Neural-network predictions (not calculations):

formula & functional & remark & result \\
\hline
TaPd3 on top of AlSb (001) & ML-r²SCAN & - & interface energy 0.1 J/m² \\
a-Hf60Te37Se3 & ML-r²SCAN & a learned potential made the glass & static dielectric constant 19 \\